CdZnTe2(100) [zincblende (110)] contacted by LaCu2(10-10)
functional: ML-r²SCAN+rVV10 with HSE06 band edges
remark: this method failed a lab check
electron barrier: 0.52 eV

cubic La2O3(110) contacted by Au(100)
functional: ML-r²SCAN+rVV10 with HSE06 band edges
remark: this method failed a lab check
electron barrier: 2.83 eV

SrCN2(11-20) contacted by V2AlC(0001)
functional: ML-r²SCAN+rVV10 with HSE06 band edges
remark: this method failed a lab check
electron barrier: 1.08 eV

Fm-3m Ca(100) on Fd-3m ZnGa2O4(100)
functional: ML-r²SCAN+rVV10 with HSE06 band edges
remark: this method failed a lab check
electron barrier: 0.19 eV

InGaN2(010) [wurtzite (10-10)] contacted by TiN(100)
functional: ML-r²SCAN+rVV10 with HSE06 band edges
remark: this method failed a lab check
electron barrier: -0.08 eV

ZrGeTe4(010) contacted by TiAl3(001)
functional: ML-r²SCAN+rVV10 with HSE06 band edges
remark: this method failed a lab check
electron barrier: 0.30 eV

HfS3(001) contacted by CoGe(001)
functional: ML-r²SCAN+rVV10 with HSE06 band edges
remark: this method failed a lab check
electron barrier: 0.29 eV

Fm-3m LaSe(100) on Pnma CaSnO3(010), fit 4
functional: ML-r²SCAN+rVV10 with HSE06 band edges
remark: this method failed a lab check
electron barrier: -0.03 eV

I4/mmm TiAl3(101) on I-43m Li3NbO4(100)
functional: ML-r²SCAN+rVV10 with HSE06 band edges
remark: this method failed a lab check
electron barrier: 0.87 eV

BeSiN2(010) contacted by YGe(001), fit 2
functional: ML-r²SCAN+rVV10 with HSE06 band edges
remark: this method failed a lab check
electron barrier: 3.17 eV

PbSe(111) contacted by hexagonal C(0001)
functional: ML-r²SCAN+rVV10 with HSE06 band edges
remark: this method failed a lab check
electron barrier: 0.32 eV

Ag2GeS3(100) contacted by Ti2AlC(0001)
functional: ML-r²SCAN+rVV10 with HSE06 band edges
remark: this method failed a lab check
electron barrier: 0.54 eV